# A fitted model's guesses for possibly hypothetical materials

We ran ML-r2SCAN with HSE06's shift on non-crystalline InWHfO<sub>x</sub> (In:W:Hf = 84:9:7) (remark: a learned potential made the glass; this method failed a lab check) and found that its predicted Tauc gap energy E<sub>T</sub> is 2.85 eV.
We ran ML-r2SCAN with HSE06's shift on non-crystalline Ge–Sb–Se (34 at.% Ge, 25 at.% Sb and 41 at.% Se) (remark: a learned potential made the glass; this method failed a lab check) and found that its predicted Tauc gap energy E<sub>T</sub> is 0.60 eV.
We ran ML-r2SCAN with HSE06's shift on non-crystalline SiAlPO<sub>x</sub> (Si:Al:P = 62:29:9) (remark: a learned potential made the glass; this method failed a lab check) and found that its predicted Tauc gap energy E<sub>T</sub> is 6.89 eV.
We ran ML-r2SCAN with HSE06's shift on amorphous Al89Y11 oxide (remark: a learned potential made the glass; this method failed a lab check) and found that its predicted Tauc gap energy E<sub>T</sub> is 5.79 eV.
When amorphous Ge39As14Sb24Se23 is calculated with ML-r2SCAN with HSE06's shift (remark: a learned potential made the glass; this method failed a lab check), the predicted Tauc gap energy E<sub>T</sub> is 0.38 eV.
We ran ML-r2SCAN with HSE06's shift on non-crystalline HfTiSiTaO<sub>x</sub> (Hf:Ti:Si:Ta = 34:31:29:6) (remark: a learned potential made the glass; this method failed a lab check) and found that its predicted Tauc gap energy E<sub>T</sub> is 4.41 eV.
We ran ML-r2SCAN with HSE06's shift on amorphous Si24Ge5Te71 (remark: a learned potential made the glass; this method failed a lab check) and found that its predicted Tauc gap energy E<sub>T</sub> is 0.97 eV.
When amorphous Sn31Ge4S65 is calculated with ML-r2SCAN with HSE06's shift (remark: a learned potential made the glass; this method failed a lab check), the predicted Tauc gap energy E<sub>T</sub> is 1.42 eV.
When amorphous Fe48Hf40Si12 oxide is calculated with ML-r2SCAN with HSE06's shift (remark: a learned potential made the glass; this method failed a lab check), the predicted Tauc gap energy E<sub>T</sub> is 4.28 eV.
We ran ML-r2SCAN with HSE06's shift on non-crystalline NbHfAlO<sub>x</sub> (Nb:Hf:Al = 37:32:31) (remark: a learned potential made the glass; this method failed a lab check) and found that its predicted Tauc gap energy E<sub>T</sub> is 4.37 eV.
We ran ML-r2SCAN with HSE06's shift on amorphous Zn75Cu18Ge7 oxide (remark: a learned potential made the glass; this method failed a lab check) and found that its predicted Tauc gap energy E<sub>T</sub> is 2.44 eV.
We ran ML-r2SCAN with HSE06's shift on amorphous B49Te37S14 (remark: a learned potential made the glass; this method failed a lab check) and found that its predicted Tauc gap energy E<sub>T</sub> is 1.56 eV.
We ran ML-r2SCAN with HSE06's shift on non-crystalline Ge–As–Te–Se (24 at.% Ge, 29 at.% As, 11 at.% Te and 36 at.% Se) (remark: a learned potential made the glass; this method failed a lab check) and found that its predicted Tauc gap energy E<sub>T</sub> is 1.05 eV.
When amorphous Nb50Hf31Ti19 oxide is calculated with ML-r2SCAN with HSE06's shift (remark: a learned potential made the glass; this method failed a lab check), the predicted Tauc gap energy E<sub>T</sub> is 4.21 eV.
When amorphous Ge25Si5Te70 is calculated with ML-r2SCAN with HSE06's shift (remark: a learned potential made the glass; this method failed a lab check), the predicted Tauc gap energy E<sub>T</sub> is 0.61 eV.
When amorphous In64Al36 oxynitride with 22% N is calculated with ML-r2SCAN with HSE06's shift (remark: a learned potential made the glass; this method failed a lab check), the predicted Tauc gap energy E<sub>T</sub> is 2.39 eV.
When amorphous Ta57Ti38B5 oxide is calculated with ML-r2SCAN with HSE06's shift (remark: a learned potential made the glass; this method failed a lab check), the predicted Tauc gap energy E<sub>T</sub> is 4.31 eV.
When non-crystalline Nb–P–Se (41 at.% Nb, 31 at.% P and 28 at.% Se) is calculated with ML-r2SCAN with HSE06's shift (remark: a learned potential made the glass; this method failed a lab check), the predicted Tauc gap energy E<sub>T</sub> is 2.13 eV.
We ran ML-r2SCAN with HSE06's shift on non-crystalline Ge–Se–S (24 at.% Ge, 66 at.% Se and 10 at.% S) (remark: a learned potential made the glass; this method failed a lab check) and found that its predicted Tauc gap energy E<sub>T</sub> is 1.82 eV.
When amorphous Mg57Ge31Si12 oxide is calculated with ML-r2SCAN with HSE06's shift (remark: a learned potential made the glass; this method failed a lab check), the predicted Tauc gap energy E<sub>T</sub> is 4.48 eV.
When non-crystalline Si-B-La-O-N (cation ratio Si:B:La = 45:35:20, N/(N+O) = 0.5) is calculated with ML-r2SCAN with HSE06's shift (remark: a learned potential made the glass; this method failed a lab check), the predicted Tauc gap energy E<sub>T</sub> is 4.58 eV.
When non-crystalline MgHfO<sub>x</sub> (Mg:Hf = 63:37) is calculated with ML-r2SCAN with HSE06's shift (remark: a learned potential made the glass; this method failed a lab check), the predicted Tauc gap energy E<sub>T</sub> is 5.39 eV.
We ran ML-r2SCAN with HSE06's shift on non-crystalline Ti–Sb–Se (44 at.% Ti, 39 at.% Sb and 17 at.% Se) (remark: a learned potential made the glass; this method failed a lab check) and found that its predicted Tauc gap energy E<sub>T</sub> is 1.72 eV.
We ran ML-r2SCAN with HSE06's shift on non-crystalline SrLaHfO<sub>x</sub> (Sr:La:Hf = 59:32:9) (remark: a learned potential made the glass; this method failed a lab check) and found that its predicted Tauc gap energy E<sub>T</sub> is 4.39 eV.